Output of a DFT surrogate for materials that may not exist (not first-principles results)

Task: estimate the ML-r2SCAN+rVV10 with HSE06 band edges result for rock-salt MgO(100) on an orthorhombic LaAsTe(100) substrate, lattice match 2.
Answer: valence offset (film less substrate) -3.90 eV

Task: estimate the ML-r2SCAN+rVV10 result for W(110) on Nb2C(01−12) (anti-CdI2 structure) (remark: this method failed a lab check).
Answer: work of separation 4.27 J/m²

Task: estimate the ML-r2SCAN+rVV10 result for amorphous Ti13Se57Te30 (remark: a learned potential made the glass).
Answer: Young's modulus 19.5 GPa

Q: What does ML-r2SCAN+rVV10 with HSE06 band edges give for a tetragonal Ta5Si3(110)/cubic GaAs(110) Schottky contact (remark: this method failed a lab check)?
A: The electron barrier is 0.73 eV.

Task: estimate the ML-r²SCAN result for an YbSr5In3(10-11) slab in P-62m.
Answer: work function 2.67 eV

Q: What does an ML model of the study of a defect (r2SCAN, against HSE06's band edges) give for interstitial hydrogen in Ba3Sn2Te6 in R-3c (remark: further charges may be stable)?
A: The defect's formation energy in mid-gap, under the growth that favours it is 1.40 eV.

Q: What does ML-r2SCAN+U and PBEsol+U give for Fe3(VO4)2 in P2_1/c?
A: The static dielectric constant is 13.6.

Task: estimate the ML-r²SCAN result for Ca2B2S6 in P2_1/c.
Answer: static dielectric constant 9.3

Task: estimate the ML-r²SCAN result for the (010) surface of Ni2(CH2O2N)(BO3) in Ama2.
Answer: ionization potential 5.47 eV

Task: estimate the ML-r²SCAN result for Bi7O5F11 in C2.
Answer: electronic permittivity 3.92

Task: estimate the ML-r2SCAN+rVV10 with HSE06 band edges result for a tetragonal TiSb2(112)/hexagonal Nd2O3(0001) Schottky contact (remark: this method failed a lab check; 4f levels left out).
Answer: electron barrier 1.67 eV

Task: estimate the ML-r²SCAN result for LaPt2Zn4 in P4_2/mnm.
Answer: resistivity at 300 K 23.5 μΩ cm

Task: estimate the ML model of the study of adsorption in HSE06 (starting from r2SCAN's structures) result for a SrIrAl(1 1 2) slab in P4/nmm.
Answer: adsorption energy of NH3 by HSE06 -0.94 eV

Task: estimate the ML-HSE06 + spin-orbit coupling result for a MgZnO (Mg content 37.5%)/InAlN (In content 18.75%) heterostructure on ZnO(0001) (remark: this method failed a lab check).
Answer: hole barrier from the first layer into the second 0.03 eV

Q: What does ML-r²SCAN give for the (01-11) surface of ScAlFe5Ni2Rh3 in P3m1?
A: The work function is 4.04 eV.

Q: What does ML-r2SCAN+rVV10 with HSE06 band edges give for a fcc Pt(111)/cubic CdS(110) Schottky contact (remark: this method failed a lab check)?
A: The electron barrier is 0.21 eV.